Estimates from a network trained on simulations for known or invented materials (not first-principles results)

bilayer Bi2S3 | ML-r2SCAN+rVV10 (remark: this method failed a lab check) | work of separation W_sep 0.271 J/m2
SnI₂ in bilayer form | ML-r2SCAN+rVV10 (remark: this method failed a lab check) | work of separation W_sep 0.186 J/m2
Ge₂Se₅ in bilayer form | ML-r2SCAN+rVV10 (remark: this method failed a lab check) | work of separation W_sep 0.267 J/m2
GeTe₃ in bilayer form | ML-r2SCAN+rVV10 (remark: this method failed a lab check) | work of separation W_sep 0.383 J/m2
MoNCl₃ in bilayer form | ML-r2SCAN+rVV10 (remark: this method failed a lab check) | work of separation W_sep 0.161 J/m2
AuBr in bilayer form | ML-r2SCAN+rVV10 (remark: this method failed a lab check) | work of separation W_sep 0.255 J/m2
bilayer Sn3AsSe4I | ML-r2SCAN+rVV10 (remark: this method failed a lab check) | work of separation W_sep 0.284 J/m2
Sn₂Cr₂S₅ in bilayer form | ML-r2SCAN+rVV10 (remark: this method failed a lab check) | work of separation W_sep 0.378 J/m2
SiAs₂ in bilayer form | ML-r2SCAN+rVV10 (remark: this method failed a lab check) | work of separation W_sep 0.291 J/m2
AcInP₂Se₆ in bilayer form | ML-r2SCAN+rVV10 (remark: this method failed a lab check) | work of separation W_sep 0.262 J/m2
Nb₂CS₂ in bilayer form | ML-r2SCAN+rVV10 (remark: this method failed a lab check) | work of separation W_sep 0.384 J/m2
bilayer LuCl(SH)₂ (space group 62) | ML-r2SCAN+rVV10 (remark: this method failed a lab check) | work of separation W_sep 0.472 J/m2
bilayer AgNH3I | ML-r2SCAN+rVV10 (remark: this method failed a lab check) | work of separation W_sep 0.303 J/m2
Nb₂SiTe₄ in bilayer form | ML-r2SCAN+rVV10 (remark: this method failed a lab check) | work of separation W_sep 0.327 J/m2
TaRuSe₄ in bilayer form | ML-r2SCAN+rVV10 (remark: this method failed a lab check) | work of separation W_sep 0.360 J/m2
bilayer CdHSe3 | ML-r2SCAN+rVV10 (remark: this method failed a lab check) | work of separation W_sep 0.284 J/m2
ZrGeTe₄ in bilayer form | ML-r2SCAN+rVV10 (remark: this method failed a lab check) | work of separation W_sep 0.347 J/m2
CoPS₃ in bilayer form | ML-r2SCAN+rVV10 (remark: this method failed a lab check) | work of separation W_sep 0.294 J/m2
TiVS₄ in bilayer form | ML-r2SCAN+rVV10 (remark: this method failed a lab check) | work of separation W_sep 0.344 J/m2
bilayer CaBiSe3 | ML-r2SCAN+rVV10 (remark: this method failed a lab check) | work of separation W_sep 0.327 J/m2
K₂Sn(OH)₆ in bilayer form | ML-r2SCAN+rVV10 (remark: this method failed a lab check) | work of separation W_sep 0.424 J/m2
bilayer SrHCl | ML-r2SCAN+rVV10 (remark: this method failed a lab check) | work of separation W_sep 0.374 J/m2
PbSe in bilayer form | ML-r2SCAN+rVV10 (remark: this method failed a lab check) | work of separation W_sep 0.359 J/m2
AgInP₂Se₆ in bilayer form | ML-r2SCAN+rVV10 (remark: this method failed a lab check) | work of separation W_sep 0.266 J/m2
ThNCl in bilayer form | ML-r2SCAN+rVV10 (remark: this method failed a lab check) | work of separation W_sep 0.422 J/m2
ZrGeTe₃ in bilayer form | ML-r2SCAN+rVV10 (remark: this method failed a lab check) | work of separation W_sep 0.307 J/m2
Ca(OH)₂ in bilayer form | ML-r2SCAN+rVV10 (remark: this method failed a lab check) | work of separation W_sep 0.461 J/m2
ZrTeS in bilayer form | ML-r2SCAN+rVV10 (remark: this method failed a lab check) | work of separation W_sep 0.283 J/m2
CrPSe₃ in bilayer form | ML-r2SCAN+rVV10 (remark: this method failed a lab check) | work of separation W_sep 0.287 J/m2
bilayer TcOsTe4 | ML-r2SCAN+rVV10 (remark: this method failed a lab check) | work of separation W_sep 0.407 J/m2
Hf₃Se₂ in bilayer form | ML-r2SCAN+rVV10 (remark: this method failed a lab check) | work of separation W_sep 0.502 J/m2
AlSnTe in bilayer form | ML-r2SCAN+rVV10 (remark: this method failed a lab check) | work of separation W_sep 0.234 J/m2